Estimated by a model fitted to DFT

theta-Al2O3, Ge-on-Al substitution paired with a Hf-on-Al substitution (Ge(Al)–Hf(Al)) | ML-estimated HSE06 | binding energy (positive if they attract) (Fermi level at mid-gap): -0.5 eV
SiC (P63mc), Cu migration by the interstitial mechanism, 4H, charge 0 | ML-estimated r2SCAN | migration barrier: 1.23 eV
GaAs, Ge-on-Ga substitution paired with a N-on-As substitution (Ge(Ga)–N(As)) | ML-estimated HSE06 (remark: shallow levels aren't counted) | transition level above valence band (+1/0): 1.09 eV
ZnGaInO4 (P2/m, #10), Al-on-Ga substitution paired with a Zr-on-Zn substitution (Al(Ga)–Zr(Zn)), atomically ordered alloy | surrogate HSE06 | binding energy (positive if they attract) (Fermi level at mid-gap): 0.07 eV